# Machine-learning estimates for possibly hypothetical materials (not first-principles results)

ZrGe2N4 (space group C2/m) by ML-DFT (r2SCAN) -> predicted minimum vertical gap between the valence and conduction bands 1.97 eV
tetragonal Ba4Sn3O10 (space group I4/mmm) by ML-DFT (r2SCAN) -> predicted minimum vertical gap between the valence and conduction bands 2.43 eV
rhombohedral Ra2TeS (space group R-3m) by ML-hybrid DFT (HSE06) -> predicted minimum vertical gap between the valence and conduction bands 2.76 eV
triclinic KLa2ScO4I2 (space group P1) by ML-hybrid DFT (HSE06) -> predicted minimum vertical gap between the valence and conduction bands 4.70 eV
orthorhombic CoCrSeO6 (space group P21212) by ML-r2SCAN+U+rVV10 -> predicted minimum vertical gap between the valence and conduction bands 1.50 eV
orthorhombic NdCrS3 (space group Pnma) by ML-DFT (r2SCAN) (remark: 4f levels left out) -> predicted minimum vertical gap between the valence and conduction bands 0.72 eV
monoclinic AlReOCl4 (space group C2/m) by ML-hybrid DFT (HSE06) -> predicted minimum vertical gap between the valence and conduction bands 1.63 eV
triclinic CuBiC4N4 (space group P-1) by ML-hybrid DFT (HSE06) -> predicted minimum vertical gap between the valence and conduction bands 2.95 eV